Approximate values from a learned model for materials that may not exist (not simulated directly).

1. monoclinic SbS2 in C2/m: ML-r2SCAN shifted to the HSE06 gap + SOC onset of direct absorption at 1 per μm 1.57 eV
2. tetragonal Ba2ScO3F in P4/nmm: ML-r2SCAN meta-GGA r2SCAN gap without the coupling 4.06 eV